At the ML-r²SCAN level, Y4TiO4Se4 (space group Fdd2, orthorhombic) (remark: without LO-TO splitting) shows a highest zone-center phonon of 645 cm-1. At the ML-r²SCAN+rVV10 level, amorphous Hf56Zr21Si16Nb7 oxide (remark: a learned potential made the glass) shows a density of 7.1 g/cm³. According to ML-r²SCAN with HSE06 band edges, a Bi-site vacancy in Cs5BiMo4O16 (space group C2/c, monoclinic) (remark: further charges may be stable) has a transition level above valence band (+1/0) of 1.6 eV. At the ML-r²SCAN level, dilute-limit Te incorporation in Sn (space group I4_1/amd, tetragonal) shows a heat of solution from its element of -0.1 eV. According to ML-HSE06, Fe on Zn's site in ZnAl10O16 (space group R3m) (remark: further charges may be stable) has a transition level above valence band (0/-1) of 5.8 eV. At the ML-r²SCAN+rVV10 level, BaO(100) (Fm-3m) deposited on BaMoO4(001) (I4_1/a) (remark: this method failed a lab check) shows a work of separation of 0.7 J/m². According to ML-r²SCAN, HfThTiPd4P4 (space group Pm, monoclinic) has a shear modulus of 61 GPa. According to ML-r²SCAN+rVV10 with HSE06 band edges, monolayer SnSe2 on Ir(110) (remark: this method failed a lab check) has an electron barrier of 0.3 eV. According to ML-r²SCAN, amorphous Al2O3 with a crystalline TiVN2 overlayer (remark: a learned potential made the glass) has a unrelaxed work of separation of 1.2 J/m². At the ML-r²SCAN+U level, Ni2Ge3O8(01-111) surface (space group R-3m, rhombohedral) shows an ionization potential of 6.8 eV. At the ML-HSE06 + SOC level, the In0.25Ga0.75As0.6875Sb0.3125/InGaP (In fraction 0.9375) heterojunction grown on InP(110) (remark: this method failed a lab check) shows an electron barrier from the first layer into the second of 0.1 eV. According to ML-r²SCAN, YHfCo4P3 (space group P4_2/mnm, tetragonal) has a formation energy of -0.9 eV/atom. At the ML-r²SCAN level, amorphous SiO2/HfO2 with an oxide layer of 50% Ca and 50% P (remark: a learned potential made the glass; this method failed a lab check; the HfO2 is largely crystalline) shows a threshold shift of -0.56 V. At the ML-r²SCAN+rVV10 level, the (11-23) surface of GaHF4 (space group R3c) shows a surface energy of 0.7 J/m2. According to ML-r²SCAN, Mg2Sb2O7(100) surface (space group P-1, triclinic) (from the bulk band edges) has an ionization potential of 7.8 eV. At the ML-r²SCAN level, amorphous ZrO2 with a Co3Ag overlayer (remark: a learned potential made the glass) shows a unrelaxed work of separation of 0.8 J/m². According to ML-HSE06, F on O's site in Ca2Pt3O8 (space group R-3m) (remark: further charges may be stable) has a transition level above valence band (0/-1) of 1.9 eV. According to ML-r²SCAN, a dilute Ge solute in Cu (space group Fm-3m) has a heat of solution from its element of 0.1 eV. At the ML-r²SCAN level, Lu7InSi8O28 (space group C2/c, monoclinic) shows a bulk modulus of 151 GPa. According to ML-r²SCAN, Cu with Se in solid solution (700 K) has a free energy of segregation to grain boundaries of -0.8 eV. At the ML-r²SCAN level, Co2Ni8Pd7Rh2Au2 (space group C2/m) shows a plasma frequency of 4.8 eV. According to ML-HSE06 + SOC, the Ge/Si0.90625Ge0.0625Sn0.03125 heterojunction grown on Si0.75Ge0.25(001) (remark: this method failed a lab check) has a hole barrier from the first layer into the second of 0.8 eV. At the ML-r²SCAN with HSE06 band edges level, a Nb-site vacancy in NaNb6O15F (space group Amm2, orthorhombic) (in the growth environment that most promotes this defect) (remark: further charges may be stable) shows a formation energy with Fermi level in mid gap of 5.0 eV. At the ML-r²SCAN level, a-SiO2/(Gd,Ra)Ox/a-HfO2 (Gd:Ra = 75:25 in the interlayer) (remark: a learned potential made the glass; this method failed a lab check; the HfO2 is largely crystalline) shows a threshold shift of -0.67 V. At the ML model of a dielectric-dependent hybrid + SOC level, PbZr0.75Sn0.25O3/PbHfO3 on SrHfO3(001) (remark: this method failed a lab check) shows an electron barrier from the first layer into the second of 0.2 eV. At the ML-r²SCAN level, CuGaO (space group I4/mmm, tetragonal) shows an estimated band gap of 0.0 eV. At the ML-r²SCAN level, amorphous Si77Sr23 oxynitride with 52% N (remark: a learned potential made the glass) shows a static dielectric constant of 9. At the ML-r²SCAN+rVV10 level, ZrSiSe/1L-Sb2Te3 shows a unrelaxed work of separation of 0.3 J/m². At the ML-r²SCAN level, the GdSi/Cd2SeTe(110) metal-semiconductor junction shows an interface energy of -0.5 J/m². At the ML-r²SCAN with hybrid band edges level, amorphous Al0.8Zn0.2O1.4 on Ge (remark: a learned potential made the glass; this method failed a lab check) shows an electron barrier of 2.2 eV. According to ML-r²SCAN, YTaO4 (space group I4_1/amd, tetragonal) has a bulk modulus of 143 GPa. At the ML-r²SCAN+U level, BaYZr2O5N(11-1) surface (space group P1, triclinic) shows a surface energy of 1.2 J/m2.